Approximate values from a learned model for materials that may not exist (not simulated directly):

Zn2Ni9Ti [P4/mmm, no. 123]
functional: ML-DFT-r2SCAN
reflectance (550 nm): 66 %